crystal & space group & method & cohesive energy with spin-orbit coupling [eV/atom] \\
\hline
Ta₃N₈Pt & P3m1, #156 & ML-DFT-r2SCAN & 6.15 \\
Sn₃Ca₂Ge & Imm2, #44 & ML-DFT-r2SCAN & 3.26 \\
In₃Pt₁₂W & P4/mmm, #123 & ML-DFT-r2SCAN & 5.15 \\
Fe₃Sr₄ & I-43d, #220 & ML-DFT-r2SCAN & 2.74 \\